{"compound": "Y(0001) on an Y₂SiO₅(1̄11) substrate", "method": "ML-r2SCAN+rVV10 with HSE06 band edges", "φBn [eV]": 1.7}